K2NaAg3As2 (R-3m), (0001) surface
functional: an ML model of the study of adsorption in HSE06+D4 (starting from r²SCAN's structures)
CO adsorption energy (HSE06+D4): -0.28 eV

CdTe2O5 (Pbcn)
functional: ML-r²SCAN+U
direction-averaged coefficient of linear thermal expansion (CLTE) at 300 K: 8.0 ×10⁻⁶ K⁻¹

ordered As2Te1.5S1.5 (Pmc21, no. 26)
functional: ML-DD-r²SCANH with spin-orbit coupling
estimated E_g: 0.64 eV

GaPaO4 (I41/a)
functional: ML-DFT-PBEsol
shear modulus G: 65 GPa

As12Ba16Ca6Sb6Ti3 (P1, no. 1)
functional: ML-DFT-HSE06
estimated E_g: 0.89 eV

DyKS2 (R-3m, no. 166)
functional: ML-r²SCAN+rVV10
formation energy per atom: -2.22 eV per atom

Ag on amorphous SiO2
functional: ML-DFT-r2SCAN
remark: a learned potential made the glass
work per unit area to separate the interface without relaxation: 0.19 J m-2

SZn (Fm-3m, no. 225), Zn interstitial migration, ion charge: 2, path: the easiest
functional: ML-HSE06 on a learned potential's paths
E_m: 0.45 eV

AgAl6GaZn3Zr2 (P-1, no. 2), neutral v_Zn, Zn-rich regime
functional: ML-DFT-r2SCAN
energy of formation: 0.59 eV

BiCu3F10Li (Cc, no. 9)
functional: ML-DFT-r2SCAN
shear modulus G: 23.3 GPa

La(111) bonded to LiCl(001)
functional: ML-r²SCAN+rVV10 with HSE06 band edges
Φ_Bn: 2.51 eV

Sr(111) on Zr-ended CaZrO3(010) (orthorhombic perovskite structure)
functional: ML-r²SCAN+rVV10
remark: this method failed a lab check
W_sep: 1.25 J m-2

YSb/Ge(110) stack
functional: ML-DFT-r2SCAN
interfacial energy: 0.60 J m-2

C2/m SrBi2O4(100) on P2/c InTaO4(110)
functional: ML-r²SCAN+rVV10 with HSE06 band edges
valence-band edge of the film above that of the substrate: 1.06 eV

1L PdSe2 in contact with W(110)
functional: ML-r²SCAN+rVV10
energy per unit area to separate the interface into unrelaxed slabs: 4.88 J m-2

ordered YAs0.2P0.8 (Immm, no. 71)
functional: ML-DFT-r2SCAN
estimated E_g: 0.00 eV

Ra(BBr4)Br (P21), (001) surface
functional: ML-DFT-r2SCAN
ionization potential: 7.35 eV

Cs2Na3O4Sc (P21/c, no. 14)
functional: ML-DFT-r2SCAN
average electron effective mass: 0.46 mₑ

Ag3CsTe2 (111) surface (C2/m, no. 12), from the bulk band edges
functional: ML-DFT-HSE06
ionization potential: 4.35 eV

Rb2Se(111)/AuBr(001) heterojunction
functional: ML-r²SCAN+rVV10 with HSE06 band edges
valence-band edge of the film above that of the substrate: 1.32 eV

Fm-3m Na2S(111) on Fdd2 Sr3As4(010), fit 2
functional: ML-r²SCAN+rVV10 with HSE06 band edges
valence-band edge of the film above that of the substrate: -1.85 eV

As4P4Sc10SeTe (I-42d, no. 122)
functional: ML-DFT-HSE06
estimated E_g: 0.00 eV

amorphous SiO2/HfO2 gate stack with 75% Al–25% La oxide dipole layer
functional: ML-DFT-r2SCAN
remark: a learned potential made the glass; this method failed a lab check; the HfO2 is largely crystalline
Vth change: -0.162 V

Si0.5Ge0.5/GaAs0.25P0.6875Sb0.0625 on Sc(110)
functional: ML-HSE06 with spin–orbit coupling
remark: this method failed a lab check
conduction-band edge of the second layer above that of the first layer: 0.30 eV

bilayer RhSiS3
functional: ML-r²SCAN+rVV10
remark: this method failed a lab check
work of separation W_sep: 0.305 J m-2

Al4As6MgSi (I-42d, no. 122)
functional: ML-r²SCAN+rVV10, without spin-orbit coupling, averaged at 300 K, over all directions
mean hole effective mass m_h*: 0.64 mₑ

Ca0.5Pb0.5Zr0.75Sn0.25O3/SrHfO3 on SrHf0.75Ti0.25O3(001)
functional: an ML model of a dielectric-dependent hybrid with spin–orbit coupling
remark: this method failed a lab check
valence-band edge of the first layer above that of the second layer: 1.44 eV

interface of Hg0.375Cd0.625S0.3125Te0.6875 with In0.5625Al0.375Ga0.0625Sb, coherently strained to (001)-oriented CdTe
functional: ML-HSE06 with spin–orbit coupling
remark: this method failed a lab check
conduction-band edge of the second layer above that of the first layer: 0.62 eV

La3TiAs5 (P63/mcm), neutral Ti vacancy, Ti-rich
functional: ML-r²SCAN+rVV10
energy of formation: 3.83 eV

NiAl(110) bonded to ZrSi(111)
functional: ML-r²SCAN+rVV10
remark: this method failed a lab check
W_sep: 2.78 J m-2

Cl6K3Tb (10-1) surface (P21/c, no. 14)
functional: ML-r²SCAN+D4
remark: 4f levels left out
ionization potential: 7.02 eV

La3Sn7/AlN(000-1) stack
functional: ML-DFT-r2SCAN
interfacial energy: 1.45 J m-2